Learned estimates of DFT results (not first-principles results):

ML-r2SCAN+rVV10 with HSE06 band edges run on Co₂FeAl(110) (Fm3̄m) contact to BaPdS₂(110) (Cmcm) (remark: this method failed a lab check) finished: p-type SBH = 1.13 eV
ML-DD-RSH-CAM run on Ag2CdSiSe3S (space group Cm), H on Se's site (remark: further charges may be stable) finished: donor ionization energy (0/1+) = 0.71 eV
ML-DFT (r2SCAN) run on YHf3Pd8 (space group P3m1) finished: Fermi-level density of states = 0.605 per eV per atom
ML-DFT (r2SCAN) run on VNi2 (space group Immm) finished: ρ0λ along the best axis = 4.98 ×10⁻¹⁶ Ω m²